50B2O3–50Al2O3 glass (mol%) / ML-r²SCAN (remark: a learned potential made the glass) / DC dielectric constant: 5.85